ML estimates for known or invented materials.

ML-r²SCAN run on orthorhombic Cs2PbF4 (Cmce) finished: vibrational Helmholtz energy A_vib at 50 K = 21.7 meV per atom
ML-r²SCAN run on CrAsTe (Pca21) finished: vibrational Helmholtz energy A_vib at 50 K = 30.5 meV per atom
ML-r²SCAN run on orthorhombic AgZrInSe2S2 (Imm2) finished: vibrational Helmholtz energy A_vib at 50 K = 27.6 meV per atom
ML-r²SCAN+rVV10 run on AlSiS (R-3m) finished: vibrational Helmholtz energy A_vib at 50 K = 54.6 meV per atom
ML-r²SCAN run on monoclinic Cu2(AsO4)(OH) (P2) finished: vibrational Helmholtz energy A_vib at 50 K = 98.2 meV per atom
ML-r²SCAN+U+rVV10 run on orthorhombic Al2TiCl8 (Pmm2) finished: vibrational Helmholtz energy A_vib at 50 K = 39.0 meV per atom
ML-r²SCAN+U run on tetragonal InCrSbO6 (P42nm) finished: vibrational Helmholtz energy A_vib at 50 K = 71.8 meV per atom
ML-r²SCAN run on triclinic AuSn4(PO4)6 (P-1) finished: vibrational Helmholtz energy A_vib at 50 K = 91.6 meV per atom
ML-r²SCAN run on triclinic Sr2Cu(NbO4)2 (P-1) finished: vibrational Helmholtz energy A_vib at 50 K = 62.1 meV per atom
ML-r²SCAN run on rhombohedral Ba2SrU3N8 (R3m) finished: vibrational Helmholtz energy A_vib at 50 K = 52.7 meV per atom
ML-r²SCAN run on hexagonal Mo2PS2 (P63/mmc) finished: vibrational Helmholtz energy A_vib at 50 K = 52.2 meV per atom
ML-r²SCAN run on double perovskite strontium gadolinium tantalate finished: vibrational Helmholtz energy A_vib at 50 K = 53.8 meV per atom